Properties predicted by machine learning for real and hypothetical materials.

Within ML-DFT-r2SCAN, a (010) slab of monoclinic Cu₂Li₂Ga intermetallic (C2/c) is found to have an E_vac − E_F of 3.55 eV.

orthorhombic strontium aluminum silicide SrAl₂Si₂ (100) (Pnma) was studied in ML-DFT-r2SCAN, where its E_vac − E_F equals 2.69 eV.